Estimated by a model fitted to DFT

Crystal & Theory & Work of separation [J m-2] \\
\hline
I-4 ZnAl$_{2}$Se$_{4}$(100)/R-3m NaHoS$_{2}$(10-14) junction & ML-predicted r2SCAN+rVV10 & 0.2 \\